Machine-learning estimates, not calculations

formula	space group	case	theory	remark	result
zinc-blende GaAs	-	interstitial manganese beside selenium replacing an arsenic atom	ML-estimated HSE06	shallow levels aren't counted	location of ε(+1/0) above the valence band edge 1.25 eV
monoclinic HfO2	-	Cd on Hf's site next to S on O's site	ML-estimated HSE06	shallow levels aren't counted	thermodynamic +4/+2 level above the valence band 1.36 eV
4H-SiC	-	complex of arsenic in place of one carbon atom and fluorine in place of one carbon atom	estimated HSE06	shallow levels aren't counted	+1/0 level, VBM-referenced 2.48 eV
bixbyite In2O3	Ia-3	Nb replacing an In atom next to a V_O vacancy	surrogate HSE06	shallow levels aren't counted	transition level above valence band (+4/+2) 2.08 eV
germanium	-	Al_Ge substitution next to substitutional In on the Ge sublattice	estimated HSE06	shallow levels aren't counted	energy of the -1/-2 transition above the valence band top 0.37 eV
h-BN	P63/mmc	interstitial Ni atom next to F on the N sublattice	surrogate HSE06	shallow levels aren't counted	transition level above valence band (+2/+1) 1.63 eV
β-Si3N4	P63/m	nearest-neighbor pair of substitutional carbon on the nitrogen sublattice and a beryllium atom occupying a silicon site	surrogate HSE06	shallow levels aren't counted	-2/-3 charge-state transition energy above the VBM 3.99 eV
α-quartz SiO2	-	H at an interstitial site and a vacancy on the Si sublattice on neighbouring sites	ML-HSE06	shallow levels aren't counted	-2/-3 thermodynamic level (from VBM) 5.36 eV
periclase (MgO)	-	V_O vacancy beside Zn on the Mg site	ML-HSE06	shallow levels aren't counted	+1/0 charge-state transition energy above the VBM 3.45 eV
2H-AlN	-	B occupying one Al site and interstitial Na on neighbouring sites	surrogate HSE06	shallow levels aren't counted	energy of the +2/+1 transition above the valence band top 0.12 eV
α-Al2O3	-	nearest-neighbour pair of C on the Al sublattice and one Li atom in an interstitial position	ML-estimated HSE06	shallow levels aren't counted	+3/+2 thermodynamic level (from VBM) 0.16 eV
β-Ga2O3	-	Mo occupying one Ga site as a nearest neighbour of the Li_Ga substitutional defect	estimated HSE06	shallow levels aren't counted	energy of the 0/-1 transition above the valence band top 2.91 eV
wurtzite GaN	-	Hf on Ga's site next to interstitial Ga	ML-predicted HSE06	shallow levels aren't counted	transition level for +2/0 relative to the VBM 2.83 eV
zinc-blende AlAs	-	extra C atom between lattice sites with one Na atom in an interstitial position as its nearest neighbour	estimated HSE06	shallow levels aren't counted	transition level for 0/-1 relative to the VBM 1.16 eV
rutile SnO2	P42/mnm	Cu substituting for Sn next to Mg substituting for Sn	estimated HSE06	shallow levels aren't counted	ε(-2/-3) referenced to the valence band edge 2.06 eV
zinc-blende ZnTe	-	As on Zn's site next to Si on Zn's site	ML-estimated HSE06	shallow levels aren't counted	thermodynamic charge transition level (+3/+2) from the valence band 0.46 eV